A fitted model's guesses for real and hypothetical materials (not calculations).

TiAl(101) coating on scheelite-structured PbWO4(001) by ML-r²SCAN+rVV10 (remark: this method failed a lab check) => work of separation 1.49 J/m²
W(110) coating on B-terminated aluminium diboride-structured AlB2(0001) by ML-r²SCAN+rVV10 (remark: this method failed a lab check) => work of separation 5.26 J/m²
Sn(100) coating on B-terminated aluminium diboride-structured MgB2(0001) by ML-r²SCAN+rVV10 (remark: this method failed a lab check) => work of separation 2.17 J/m²
Os(0001) on TiAl-ended Ti3AlC(001) (antiperovskite structure) by ML-r²SCAN+rVV10 (remark: this method failed a lab check) => work of separation 4.49 J/m²
Cr(110) coating on orthorhombic perovskite-structured NaTaO3(010) by ML-r²SCAN+rVV10 (remark: this method failed a lab check) => work of separation 0.90 J/m²
Ag(001) coating on rock salt-structured NaCl(001) by ML-r²SCAN+rVV10 (remark: this method failed a lab check) => work of separation 0.38 J/m²
Pt(001) on V-ended SrVO3(001) (cubic perovskite structure) by ML-r²SCAN+rVV10 (remark: this method failed a lab check) => work of separation 1.68 J/m²
Na(110) coating on B-type pentoxide-structured Ta2O5(100) by ML-r²SCAN+rVV10 (remark: this method failed a lab check) => work of separation 0.94 J/m²
Pd(001) coating on anti-rutile-structured Ti2N(110) by ML-r²SCAN+rVV10 (remark: this method failed a lab check) => work of separation 4.47 J/m²
TiAl(101) coating on orthorhombic perovskite-structured NaTaO3(010) by ML-r²SCAN+rVV10 (remark: this method failed a lab check) => work of separation 0.89 J/m²
Rh(111) coating on TiSi-terminated Mn5Si3-structured Ti5Si3(0001) by ML-r²SCAN+rVV10 (remark: this method failed a lab check) => work of separation 5.13 J/m²
Pt(111) coating on Mg-terminated cubic perovskite-structured KMgF3(001) by ML-r²SCAN+rVV10 (remark: this method failed a lab check) => work of separation 0.57 J/m²
Au(001) coating on K-terminated cubic perovskite-structured KMgF3(001) by ML-r²SCAN+rVV10 (remark: this method failed a lab check) => work of separation 0.35 J/m²
Cu(111) coating on rhombohedral trifluoride-structured AlF3(10−10) by ML-r²SCAN+rVV10 (remark: this method failed a lab check) => work of separation 0.23 J/m²
Al3Sc(111) coating on Si3N4(0001) (α-silicon nitride type) by ML-r²SCAN+rVV10 (remark: this method failed a lab check) => work of separation 2.05 J/m²
Tl(0001) on NaTaO3(001) (orthorhombic perovskite structure) by ML-r²SCAN+rVV10 (remark: this method failed a lab check) => work of separation 0.42 J/m²
Pd(001) coating on Al2O3(11−20) (corundum type) by ML-r²SCAN+rVV10 (remark: this method failed a lab check) => work of separation 1.37 J/m²
Pd(111) coating on rock salt-structured ScN(001) by ML-r²SCAN+rVV10 (remark: this method failed a lab check) => work of separation 2.16 J/m²
Ir(001) coating on Nb-terminated 211 MAX-structured Nb2AlC(0001) by ML-r²SCAN+rVV10 (remark: this method failed a lab check) => work of separation 6.59 J/m²
Fe(110) coating on rock salt-structured VC(001) by ML-r²SCAN+rVV10 (remark: this method failed a lab check) => work of separation 3.55 J/m²
Tl(0001) coating on Fe2P-structured Pd2Si(11−21) by ML-r²SCAN+rVV10 (remark: this method failed a lab check) => work of separation 1.58 J/m²
NiAl(110) coating on anti-CdI2-structured Nb2C(0001) by ML-r²SCAN+rVV10 (remark: this method failed a lab check) => work of separation 4.28 J/m²
TiN(001) on HfO2(210) (polar orthorhombic hafnia structure) by ML-r²SCAN+rVV10 (remark: this method failed a lab check) => work of separation 1.27 J/m²
Os(0001) coating on rutile-structured SnO2(110) by ML-r²SCAN+rVV10 (remark: this method failed a lab check) => work of separation 1.94 J/m²
CuAu(101) on Ti5Si3(10−10) (Mn5Si3 structure) by ML-r²SCAN+rVV10 (remark: this method failed a lab check) => work of separation 3.14 J/m²
In(101) coating on Pt-terminated delafossite-structured PtCoO2(0001) by ML-r²SCAN+rVV10 (remark: this method failed a lab check) => work of separation 4.05 J/m²
Tl(0001) coating on ruthenium diboride-structured RuB2(210) by ML-r²SCAN+rVV10 (remark: this method failed a lab check) => work of separation 1.63 J/m²
Zn(0001) on Nb2C(01−12) (anti-CdI2 structure) by ML-r²SCAN+rVV10 (remark: this method failed a lab check) => work of separation 2.95 J/m²
Zn(0001) coating on monoclinic tungsten trioxide-structured WO3(001) by ML-r²SCAN+rVV10 (remark: this method failed a lab check) => work of separation 0.57 J/m²
Fe(110) coating on anti-CdI2-structured Nb2C(01−11) by ML-r²SCAN+rVV10 (remark: this method failed a lab check) => work of separation 4.09 J/m²
CuZn(110) on Si3N4(0001) (α-silicon nitride structure) by ML-r²SCAN+rVV10 (remark: this method failed a lab check) => work of separation 1.62 J/m²
Ni(111) coating on zircon-structured ScPO4(100) by ML-r²SCAN+rVV10 (remark: this method failed a lab check) => work of separation 0.82 J/m²